* MgZn$_{3}$O$_{4}$ [#31], H$_{\mathrm{i}}$ center: ML-hybrid DFT (HSE06) (remark: further charges may be stable) (+/0) thermodynamic transition level above the valence band edge 3.18 eV
* Zn2AlO2N [Cmc21], Co on Zn's site: ML-hybrid DFT (HSE06) (remark: further charges may be stable) (+/0) thermodynamic transition level above the valence band edge 0.90 eV
* K14Mg2O9 [P-3], Mg on K's site: ML-r2SCAN with HSE06 band edges (remark: further charges may be stable) (+/0) thermodynamic transition level above the valence band edge 2.95 eV
* BiCrS [P213], F on S's site: ML-hybrid DFT (HSE06) (remark: further charges may be stable) (+/0) thermodynamic transition level above the valence band edge 0.80 eV